Calculated results with some random noise added

## α-quartz SiO2 in P3221, C on Si's site next to Sn on Si's site
approximate HSE06 results
remark: the host may rearrange around C_Si–Sn_Si(-1)
(0/-) acceptor level above the valence band: 5.53 eV

## 3C-SiC in No. 216, P_{Si}–V_{C} center
approximate HSE06 results
(+/0) donor level above the valence band: 1.76 eV

## polar orthorhombic HfO2 in No. 29, Ti_{Hf}–V_{O} center
approximate HSE06 results
(-/2-) double acceptor level above the valence band: 5.27 eV

## zinc-blende GaP in No. 216, Si_{P} defect
approximate HSE06 results
(0/-) acceptor level above the valence band: 0.54 eV

## beta-Ga2O3 in C2/m, S on O's site next to a vacancy of Ga
approximate HSE06 results
remark: S_O–v_Ga can rearrange into a lower defect
(-/3-) transition level above the valence band: 2.72 eV

## monoclinic InGaZnO4 in No. 10, W_{In}–V_{In} center, modeled as an ordered alloy
approximate HSE06 results
(2+/+) double donor level above the valence band: 0.29 eV

## m-ZrO2, Nb_{Zr}–Si_{Zr} center
approximate HSE06 results
(+/0) donor level above the valence band: 3.83 eV

## w-AlN, Ge_{Al}–Zr_{Al} center
approximate HSE06 results
(2+/0) transition level above the valence band: 3.82 eV